Surrogate-model predictions for possibly hypothetical materials:

At the ML-r2SCAN+rVV10 level, melt-quenched amorphous Al$_2$O$_3$-Y$_2$O$_3$-P$_2$O$_5$ (32 mol% Y$_2$O$_3$ and 6 mol% P$_2$O$_5$, balance Al$_2$O$_3$) (remark: a learned potential made the glass) shows a Young's modulus of elasticity of 121 GPa.

At the ML model of a dielectric-dependent hybrid + SOC level, the Sr$_{0.5}$Pb$_{0.5}$Hf$_{0.75}$Sn$_{0.25}$O$_3$/SrHfO$_3$ heterojunction, coherently strained to (001)-oriented SrHf$_{0.75}$Sn$_{0.25}$O$_3$ (remark: this method failed a lab check) shows an E$_c$(second layer) - E$_c$(first layer) of 0.96 eV.

According to ML-r2SCAN+rVV10, I4/mcm Fe$_2$B(001) grown on P2$_1$/c ZnAs$_2$(100) (remark: this method failed a lab check) has a work per unit area to separate the interface into two free surfaces of 1.92 J m-2.

At the ML-r2SCAN+rVV10 level, melt-quenched amorphous TiO$_2$-Al$_2$O$_3$-MgO (28.2 mol% Al$_2$O$_3$ and 11.5 mol% MgO, balance TiO$_2$) (remark: a learned potential made the glass) shows a gravimetric density of 3.56 g/cm^3.